Estimates from a network trained on simulations for known or invented materials (not calculations):

We ran ML-hybrid DFT (HSE06) on In2FeF5 [Immm] and found that its estimated bandgap energy is 2.19 eV. We ran ML-DFT (r2SCAN) on a single iridium impurity atom in rhenium [P6_3/mmc] and found that its solution energy E_sol (elemental solute reference) is -0.68 eV. We ran ML-r2SCAN+rVV10 on 1L MoSe2/Cu(111) and found that its work per unit area to rigidly separate the interface is 0.91 J/m2. When KMgTiCl6 [Cc] is calculated with ML-hybrid DFT (HSE06), the estimated bandgap energy is 2.81 eV. We ran ML-DFT (r2SCAN) on PbTiV4Mo2O20 [P1] and found that its shear modulus G is 31.8 GPa. We ran ML-DFT (r2SCAN) on the (0001) Zn3Sc2Se6 surface [P-3m1] and found that its E_vac − E_VBM is 6.03 eV. When Cu4Zr3Te2 [P63/mmc] is calculated with ML-DFT (r2SCAN), the estimated bandgap energy is 0.00 eV. We ran ML-r2SCAN with HSE06 band edges on F replacing O in PTO [I4/m] (remark: further charges may be stable) and found that its (0/+1) thermodynamic transition level above the valence band edge is 2.96 eV. We ran ML-r2SCAN+rVV10 with HSE06 band edges on a Fm-3m Pt(111)/F-43m BN(110) stack (remark: this method failed a lab check) and found that its electron Schottky barrier is 3.24 eV. When the (021) surface of Cs12Ag5AlCuV5Te24 [F222] is calculated with ML-r2SCAN+rVV10, the γ_surf is 0.23 J/m2. When Pd(001) on B-terminated ScB2(11−21) is calculated with ML-r2SCAN+rVV10 (remark: this method failed a lab check), the W_sep is 4.54 J/m2. We ran ML-r2SCAN+rVV10 on Sc2ZnS [R-3m] and found that its estimated bandgap energy is 0.00 eV.